# A fitted model's guesses for possibly hypothetical materials (not first-principles results)

amorphous Si53Ca47 oxynitride with 73% N / ML-DFT-r2SCAN (remark: a learned potential made the glass) / zero-frequency dielectric constant: 12.0